CuSe2 contact on Si(111), with interfacial P | ML-r²SCAN with HSE06 band edges (remark: this method failed a lab check) | electron barrier height: 0.25 eV
AgZn2GaSe4 in #121, substitutional Al impurity at the Zn site, defect formation energy minimized over growth conditions | ML-r²SCAN with HSE06 band edges (remark: further charges may be stable) | defect formation energy at mid-gap: 0.17 eV
(010)-oriented Sc5C3As surface in #58 | ML-DFT (r2SCAN) | surface energy per unit area: 1.46 J/m2
Ga3O3(PO4) in #160 | ML-DFT (r2SCAN) | K_0: 172 GPa
SrBeSn2As4 in I-4 | ML-hybrid DFT (HSE06) | electronic part of the relative permittivity (ε_el): 11.7
BaCa2Cd2Hg4O7 in #2 | ML-DFT (r2SCAN) | m_e*: 0.69 m_0
Ba2CoSeO6 in #225 | ML-r²SCAN+U and HSE06 | ε_s: 16.4
BaLa2ZnPo5 in #140, temperature: 300 | ML-DFT (r2SCAN) | isotope-pure κ_ph at T = 300 K, averaged over directions (BTE, r2SCAN): 0.49 W/m·K